ML estimates (not calculations).

compound & theory & volumetric mass density [g cm⁻³] \\
\hline
Si0.67La0.22Ga0.11O1.84 glass & an ML model of a learned potential & 3.33 \\
Se0.57Sb0.18Si0.14Te0.11 glass & an ML model of a learned potential & 4.36 \\
Sb0.42Se0.37Ga0.21 glass & an ML model of a learned potential & 5.39 \\
amorphous Al63Si19Mg13Ta5 oxide & an ML model of a learned potential & 3.12 \\
aluminum gallium oxynitride glass (Al0.56Ga0.44O1.072N0.285) & an ML model of a learned potential & 3.61 \\
S0.47As0.36Te0.12Ge0.05 glass & an ML model of a learned potential & 3.49 \\
Mg0.39Al0.35Si0.26O1.44 glass & an ML model of a learned potential & 2.73 \\
amorphous Ge63Ti37 oxide & an ML model of a learned potential & 3.54 \\